Estimated by a model fitted to DFT

| crystal | functional | remark | work of interfacial separation [J/m²] |
|---|---|---|---|
| cubic Pt(111) on cubic Ba₂MgWO₆(111) | estimated r2SCAN+rVV10 | this method failed a lab check: work of separation | 1.32 |
| Immm Nb3B4(001) on Fm-3m Xe(111) | estimated r2SCAN+rVV10 | this method failed a lab check: work of separation | 0.33 |